Estimates, from a fitted model

# ML-estimated enthalpy of formation from the elements [eV/atom]; ML-estimated melting point [K]; ML-estimated modulus of compression [GPa]; ML-estimated average volume per atom [Å^3]
AlCuNb -0.32 1600 158 14.80
RbTe2 -0.64 800 15.0 40.3
O9P2S2 -1.76 550 24.1 13.02
O4Pr3 -3.73 2400 126 15.95
Cd3N2 0.25 1200 112 15.48
O6Te2Zr -2.00 1300 33.1 15.99
GaIr2 -0.25 1700 274 14.27
BaF3 -3.24 990 55 15.53
Co11.05Mo1.95 -0.01 1600 214 11.57
YBeHO2 -2.66 1800 127 9.83
ReC4S4 0.28 650 12.2 22.3
Mn0.7Ge0.3As2O6 -1.60 1100 69 13.05
Fe3HgI11 -0.30 600 13.2 37.5
Ag2MnS4Sn -0.51 1100 52 23.4
BaPb(BO3)2 -2.36 1500 81 13.42
hexagonal Mn2Si (P63/mmc, hexagonal) -0.31 1500 146 11.89
Ag4Zn3F10 -1.93 920 79 12.78
CoNiTi2 -0.40 1600 153 13.54
AuNi3 0.00 1500 180 12.41
KN -0.13 700 21.1 21.9
CdMo 0.21 1500 135 17.93
Li2Se2 -1.04 900 27.5 19.82
AgNi2Ru 0.21 1300 178 13.13
Au2S4Sr -0.69 1000 43.2 22.7